Surrogate-model predictions

Crystal  Functional  Remark  W_sep [J/m²]
RbSmSe2(10-14) on a B(10-11) substrate  ML-predicted r2SCAN+rVV10  -  1.51
Fd-3m Si(110) on Pm-3m KMgF3(110)  ML-predicted r2SCAN+rVV10  -  0.88
ZrH2(112) on a polar orthorhombic ZrO2(100) substrate  ML-predicted r2SCAN+rVV10  this method failed a lab check: work of separation  1.56
cubic La(111) on a CaIn2P2(0001) substrate  ML-predicted r2SCAN+rVV10  this method failed a lab check: work of separation  2.37
NbGa3(101) on a ScSe(100) substrate  ML-predicted r2SCAN+rVV10  -  1.45
P-421m BaTe3(101) on R-3m RbHoO2(0001)  ML-predicted r2SCAN+rVV10  -  0.44
Fm-3m Au(100) on Fd-3m Bi2Ir2O7(100)  ML-predicted r2SCAN+rVV10  -  1.15
ScSb(100) on a MoP(10-11) substrate  ML-predicted r2SCAN+rVV10  -  2.49
cubic C(111) on a PbSe(110) substrate  ML-predicted r2SCAN+rVV10  -  1.57
Rh(100) on a K3Bi(10-10) substrate  ML-predicted r2SCAN+rVV10  this method failed a lab check: work of separation  1.48
CsCuO(110) on a WS2(0001) substrate  ML-predicted r2SCAN+rVV10  -  0.25
Mg(0001) on K-ended KMgF3(001) (cubic perovskite structure)  ML-predicted r2SCAN+rVV10  this method failed a lab check: a work of adhesion's change between two substrates  0.24
Fm-3m ErSb(100) on F-43m InAs(100)  ML-predicted r2SCAN+rVV10  this method failed a lab check: work of separation  1.1
Fm-3m TbAs(100) on Pnma PdSi(101)  ML-predicted r2SCAN+rVV10  -  1.5
I4/mmm TaNi2(110) on P42/mnm RuO2(101)  ML-predicted r2SCAN+rVV10  -  3.81
Pm-3m TmMg(100) on I4/mcm Nb5Si3(110)  ML-predicted r2SCAN+rVV10  -  3.17